Estimated by a model fitted to DFT

ML-r2SCAN+rVV10 run on CoSn(10-10) on FeAs2(010) (remark: this method failed a lab check: work of separation) finished: work of separation = 2.62 J/m²
ML-r2SCAN+rVV10 run on LaGa2(0001) on NiSb(10-11) finished: work of separation = 2.66 J/m²
ML-r2SCAN+rVV10 run on Lu(10-10) on CoGa3(111) finished: work of separation = 3.11 J/m²
ML-r2SCAN+rVV10 run on NbC(100) on CsHgF3(110) (remark: this method failed a lab check: work of separation) finished: work of separation = 1.63 J/m²
ML-r2SCAN+rVV10 run on Ca(110) on Pd3Sn(111) finished: work of separation = 2.2 J/m²
ML-r2SCAN+rVV10 run on PtCoO2(01-12) on Ba3P2O8(0001) (remark: this method failed a lab check: work of separation) finished: work of separation = 0.47 J/m²
ML-r2SCAN+rVV10 run on I-42d ZnSiAs2(110) on P-4m2 Ga2AsP(100) [zincblende (110)] finished: work of separation = 1.9 J/m²
ML-r2SCAN+rVV10 run on interface between Ir(111) and Li2O(110) (remark: this method failed a lab check: a work of adhesion's change between two substrates) finished: work of separation = 1.46 J/m²
ML-r2SCAN+rVV10 run on Y(0001) on B-ended Mo2B(001) (CuAl2 structure) (remark: this method has passed no lab check, and failed one on pairs that react) finished: work of separation = 3.55 J/m²
ML-r2SCAN+rVV10 run on AlB2(10-12) on YSb(100) finished: work of separation = 1.39 J/m²
ML-r2SCAN+rVV10 run on Ta(110) on Ta-ended TaN(10−11) (tungsten carbide structure) (remark: this method has passed no lab check, and failed one on pairs that react) finished: work of separation = 4.96 J/m²
ML-r2SCAN+rVV10 run on MgB2(10-11) on ZrB2(10-11) finished: work of separation = 4.88 J/m²
ML-r2SCAN+rVV10 run on YNi2(100) on LaCuO3(01-12) finished: work of separation = 6.24 J/m²
ML-r2SCAN+rVV10 run on NiAl(110) on AgInS2(110) (remark: this method failed a lab check: work of separation) finished: work of separation = 1.41 J/m²
ML-r2SCAN+rVV10 run on GaF3(01-12) on Ba2OTe(001) finished: work of separation = 0.52 J/m²
ML-r2SCAN+rVV10 run on Nb5Se4(110) on MgB2(10-11) finished: work of separation = 1.48 J/m²
ML-r2SCAN+rVV10 run on Ir(001) on N-ended MoN(11−20) (δ-MoN structure) (remark: this method has passed no lab check, and failed one on pairs that react) finished: work of separation = 2.75 J/m²
ML-r2SCAN+rVV10 run on Im-3m Mo(110) on C2/c LuNbO4(110) (remark: this method failed a lab check: work of separation) finished: work of separation = 1.37 J/m²
ML-r2SCAN+rVV10 run on hexagonal Co(10-10) on TiSi2(111) (Fddd) finished: work of separation = 3.36 J/m²
ML-r2SCAN+rVV10 run on Pm-3m Ni3Si(110) on P-1 HfZrO4(001) [baddeleyite (001)] (remark: this method failed a lab check: work of separation) finished: work of separation = 2 J/m²
ML-r2SCAN+rVV10 run on Gd2Ti2O7(110) on RbAu(110) finished: work of separation = 0.69 J/m²
ML-r2SCAN+rVV10 run on Ir2Si(010) on Nb3Au(110) finished: work of separation = 5.43 J/m²
ML-r2SCAN+rVV10 run on P21/c As2S3(010) on Pbcn AlTaO4(001) finished: work of separation = 0.39 J/m²
ML-r2SCAN+rVV10 run on Th(100) on Ti3O(0001) finished: work of separation = 3.04 J/m²